Estimates, from a fitted model

Columns: ML-estimated volume per atom [Å³/atom]; ML-estimated thermal conductivity [W/(m K)]; ML-estimated enthalpy of formation [eV/atom]
Ge2O = 18.06 9.3 -0.78
La2MnH14Cl2O10 = 10.59 1.50 -1.64
holmium silver phosphide (HoAg2P) = 19.29 12.0 -0.71
O2Hg14SrC4F4 (P21/c) = 19.77 0.91 -0.44
calcium hafnium silver chloride (Ca3Hf3AgCl20) = 28.1 0.89 -2.18
barium potassium osmium oxide (Ba3KOs2O9) = 15.27 1.55 -2.18
Nd-La-Pd compound Nd4LaPd = 31.6 1.33 -0.33
CsMnAl6C2SI = 19.17 2.09 -0.53
lutetium scandium boride (Lu2ScB6) = 10.76 56 -0.94
FFeLiO4PTl = 13.24 1.47 -2.20
BaSrSiTe4 = 35.8 0.66 -1.22
CeFeSe3S12 = 25.3 1.57 -0.43
ZrSePt = 18.40 2.57 -1.14
MnCuBi2O6 = 12.57 1.77 -1.37
Cs2ZnRu(CN)6 = 18.88 1.68 -0.19
NbFeSnO6 = 11.30 5.7 -2.24
Zn9Rh6PbSO21 = 11.21 3.31 -1.43
Pr3Si2S7.95Se0.05I = 24.0 0.82 -1.69
PbO0.8S0.2 = 21.8 1.85 -1.03
ErBW2O9 = 12.22 2.54 -2.66
lutetium platinum oxide (Lu2Pt3O9) = 11.66 7.3 -1.82
K3HoP2O8 = 14.63 1.70 -2.94
Li5YCo2O24N12 = 11.20 1.84 -0.89
CrC8BrO8 = 16.93 3.64 -0.74